In place of calculations or measurements, all entries below give a machine-learned model's estimate of what the named method would yield. Some random noise has been added.

As for substitutional Bi sitting between the RuZn3 film and the Si(001) surface (remark: an idealized interface), the best-site segregation energy (interface minus semiconductor interior) with ML-predicted r2SCAN comes out at -0.79 eV.
[ML-predicted r2SCAN] The dopant segregation energy (best interface site relative to the semiconductor interior, negative if the interface is preferred) for one B atom in an interstitial position at the interface between Cr and Si(001) (remark: an idealized interface) is -3.3 eV.
Within ML-predicted HSE06, the pair binding energy (neutral charge states, negative if unbound) for an extra Ag atom between lattice sites directly beside Mg occupying one Zr site in Hf0.5Zr0.5O2 in hafnia's polar orthorhombic form, with Hf and Zr in alternate (001) planes comes to 5.7 eV.
As for substitutional P at the boundary between Si(110) and a film of CaSi (remark: an idealized interface), the interface segregation energy with ML-predicted r2SCAN comes out at about -0.97 eV.
Based on ML-predicted r2SCAN+rVV10, the film-substrate work of separation (including relaxation, with the impurity remaining on the surface where it is more stable) for an overlayer of Ta(110) on HfO2(001) (baddeleyite structure) with Cl at a dose of 1.4e15 cm^-2 at the buried interface (remark: this method failed a lab check: a work of adhesion's change between two substrates) is estimated at 0.4 J/m2.
In this work, the binding energy (cost of moving the two defects far apart, all species neutral) for F at an interstitial site next to Na at an interstitial site in Hf0.5Zr0.5O2 in hafnia's polar orthorhombic form, with Hf and Zr in alternate (001) planes at the ML-predicted HSE06 level is 4.1 eV.
ML-predicted r2SCAN predicts the interface segregation energy (lowest-energy interface site minus semiconductor bulk site) for the Na_i defect at the SiGe(001) face beneath a layer of Zn (hcp) (remark: an idealized interface) to be about -2.4 eV.
